Learned estimates of DFT results (not simulated directly).

When Ba₃Ta₄O₁₂F₂ in R3̄m is calculated with ML-r²SCAN, the heat of formation is -3.41 eV/atom. When Sc(0001)/NbN(001) (rock salt structure) is calculated with ML-r2SCAN+rVV10 (remark: this method failed a lab check), the interface separation energy is 3.19 J/m2. We ran ML-PBEsol on WMn₄Al in F4̄3m and found that its modulus of rigidity is 100 GPa. We ran ML-r2SCAN+rVV10 on Hf₂TeO₆ (101̄) in C2 and found that its surface energy γ is 1.06 J/m2. We ran ML-r²SCAN on amorphous Hf77N13Zr10 oxide (remark: a learned potential made the glass) and found that its low-frequency dielectric constant is 19.4. When Cl at the S position in Ge₃Ir₂S₃ in R3̄ is calculated with ML-HSE06 (remark: further charges may be stable), the acceptor level (0/−1) above Ev is 1.20 eV. We ran ML-r2SCAN with hybrid band edges on GaN covered by a-In₂Mg₂Se₇ (remark: a learned potential made the glass; this method failed a lab check) and found that its conduction band discontinuity (In₂Mg₂Se₇ minus GaN) is 0.49 eV. We ran ML-r2SCAN+rVV10 on LiCrI₂ (102) in I4̄2d and found that its surface energy γ is 0.20 J/m2. When CsVF₆ in P4₂/mcm is calculated with ML-r²SCAN, the CBM effective mass is 28 mₑ. When W(110)/Li₂O(110) (antifluorite structure) is calculated with ML-r2SCAN+rVV10 (remark: this method failed a lab check), the interface separation energy is 1.53 J/m2. When Er₂Ir₃Si in R3̄m is calculated with ML-r²SCAN, the Drude plasma energy ħΩ_p is 4.43 eV. When Tl6MoWOF12 in C2/c is calculated with ML-r2SCAN+U, the modulus of rigidity is 9.1 GPa. When Ca₂LaSbO₆ in P2₁/c is calculated with ML-r2SCANh, the static dielectric constant κ is 20.6. We ran ML-r2SCAN with hybrid band edges on 4H-SiC covered by a-Hf₀.₉Ba₀.₁O₁.₆₃N₀.₁₈ (remark: a learned potential made the glass; this method failed a lab check) and found that its conduction band discontinuity (Hf₀.₉Ba₀.₁O₁.₆₃N₀.₁₈ minus 4H-SiC) is 0.66 eV. When AgInSeTe (012) in I2₁2₁2₁ is calculated with ML-r²SCAN, the H adsorption energy (r2SCAN) is 0.51 eV. We ran ML-r²SCAN on LaBe₂NbN₄ (010) in Pmn2₁ (from the bulk band edges) and found that its IP is 5.02 eV. We ran ML-r²SCAN on NbRhSn in F4̄3m and found that its static dielectric constant κ is 32.9. We ran ML-HSE06 with spin–orbit coupling on AlSb/Al0.125Ga0.875As0.125Sb0.875 on In0.5625Ga0.4375As(001) (remark: this method failed a lab check) and found that its conduction band step from AlSb to Al₀.₁₂₅Ga₀.₈₇₅As₀.₁₂₅Sb₀.₈₇₅ is 0.02 eV. We ran ML-r2SCAN+rVV10 on amorphous Sb46Al42Ga12 oxide (remark: a learned potential made the glass) and found that its mass density (ρ) is 5.01 g/cm3. We ran ML-r2SCAN+rVV10 on PtInBi (110) in F4̄3m and found that its electron work function is 4.34 eV. We ran ML-HSE06, on the structure from r2SCAN+rVV10 on GeS2 in P-3m1 and found that its optical dielectric constant ε∞ calculated with HSE06 is 7.56. When the β-AlGaO₃/β-Al₀.₇₅In₀.₅Ga₀.₇₅O₃ heterojunction (substrate: β-Al₀.₂₅In₀.₅Ga₁.₂₅O₃(010)) is calculated with an ML model of a dielectric-dependent hybrid with spin–orbit coupling (remark: this method failed a lab check), the valence band step from β-Al₀.₇₅In₀.₅Ga₀.₇₅O₃ to β-AlGaO₃ is 0.01 eV. When the Si₁₋ₓGeₓ (x = 0.78125)/Si₁₋ₓGeₓ (x = 0.5) heterojunction (substrate: Si₀.₇₅Ge₀.₂₅(001)) is calculated with ML-HSE06 with spin–orbit coupling (remark: this method failed a lab check), the conduction band step from Si₀.₂₁₈₇₅Ge₀.₇₈₁₂₅ to Si₀.₅Ge₀.₅ is -0.11 eV. When O vacancy (V_O) diffusion in pyrochlore Gd₂Ti₂O₇ (ion charge: -2, path: the easiest) is calculated with ML-r2SCAN on a learned potential's paths, the diffusion barrier is 0.36 eV.